Machine-learning estimates for known or invented materials (not first-principles results)

Calculations on Rh$_{2}$ZnAlGd$_{2}$Ca$_{2}$ (P1) with ML-r2SCAN meta-GGA yield an elastic constant C$_{66}$ of 23.9 GPa. With ML-r2SCAN meta-GGA, we obtain for La4Nb3GaS5O7 (Pc) an elastic constant C$_{66}$ of 49.6 GPa. With ML-r2SCAN meta-GGA, we obtain for Ga$_{4}$CaSrO$_{8}$ (P2$_{1}$/c) an elastic constant C$_{66}$ of 37.1 GPa. With ML-r2SCAN meta-GGA, we obtain for DyNi2As2 (P4/nmm) an elastic constant C$_{66}$ of 43.5 GPa. With ML-r2SCAN meta-GGA, we obtain for Nb$_{3}$Zr$_{2}$Ca (P4/mmm) an elastic constant C$_{66}$ of 32.0 GPa. Calculations on La2Ga7Fe9Ni (P2) with ML-r2SCAN meta-GGA yield an elastic constant C$_{66}$ of 58.6 GPa. Calculations on GaZr$_{2}$Sr$_{2}$Si (P4mm) with ML-r2SCAN meta-GGA yield an elastic constant C$_{66}$ of 43.5 GPa. With ML-r²SCAN+rVV10, we obtain for La$_{4}$GeS$_{3}$ (I4/mmm) an elastic constant C$_{66}$ of 33.7 GPa. With ML-r2SCAN meta-GGA, we obtain for Ac2Sc3B4HO13 (P-1) an elastic constant C$_{66}$ of 59.2 GPa. Calculations on NaCoF$_{4}$ (Pnma) with ML-r2SCAN meta-GGA yield an elastic constant C$_{66}$ of 26.5 GPa. Calculations on Fe$_{4}$VSr$_{3}$C$_{6}$O$_{22}$ (P1) with ML-r²SCAN+U yield an elastic constant C$_{66}$ of 38.8 GPa. With ML-r2SCAN meta-GGA, we obtain for Al$_{4}$MoTi$_{5}$ (P4/mmm) an elastic constant C$_{66}$ of 91.6 GPa. Calculations on MoCaSr$_{2}$N$_{4}$ (Pmc2$_{1}$) with ML-r2SCAN meta-GGA yield an elastic constant C$_{66}$ of 18.0 GPa. Calculations on RuAgTe$_{2}$O$_{8}$ (Cmmm) with ML-r2SCAN meta-GGA yield an elastic constant C$_{66}$ of 11.3 GPa. With ML-r²SCAN+rVV10, we obtain for CaS$_{2}$O$_{3}$·6H$_{2}$O (P$\bar{1}$) an elastic constant C$_{66}$ of 15.1 GPa. With ML-r²SCAN+rVV10, we obtain for Ag3(SeO3)2 (P-1) an elastic constant C$_{66}$ of 9.7 GPa.